Please note that all values here are machine-learned estimates of the indicated method's results, not actual calculations or measurements. Some random noise has been added.

The value we adopt for the estimated DFT (r2SCAN) minimum segregation energy (interface minus semiconductor interior, at the most favourable site) of an interstitial Ni atom at the Ca/SiGe (110) interface (remark: an idealized interface) is -1.0 eV.
At the estimated DFT (r2SCAN) level, the interfacial segregation energy for the Zr5Ge3/Si (110) heterointerface hosting the Sb_Si substitutional defect (remark: an idealized interface) is about -1.3 eV.
Based on estimated DFT (r2SCAN), the energy of segregation (dopant at the optimal interface site minus dopant in the semiconductor) for interstitial Na located at the Ge (110)/Sc boundary (remark: an idealized interface) is estimated at -1.47 eV.
[estimated DFT (r2SCAN)] The best-site segregation energy (interface minus semiconductor interior) for an interface between HfMo2 and Si (110) containing a single C interstitial (remark: an idealized interface) is about -2.73 eV.
Estimated interface segregation energy (referenced to the dopant inside the semiconductor, negative if the best interface site attracts it) for Cu at an interstitial site in the interfacial region of HfOs/Si (110) (remark: an idealized interface) (estimated DFT (r2SCAN)): about -1.9 eV.
Evaluating the interface segregation energy for the Au_i defect at the interface that SiGe (110) forms with Ir (remark: an idealized interface) with estimated DFT (r2SCAN) gives -2.1 eV.
According to estimated DFT (r2SCAN), the dopant segregation energy (best interface site relative to the semiconductor interior, negative if the interface is preferred) for an interface between ErGa2 and SiGe (100) containing interstitial Na (remark: an idealized interface) equals about -0.34 eV.
According to estimated DFT (r2SCAN), the interfacial segregation energy (energy at the preferred interface site, taking the semiconductor interior as zero) for the Ti2Pd/Ge (111) interface with an interstitial Li atom (remark: an idealized interface) equals -0.6 eV.
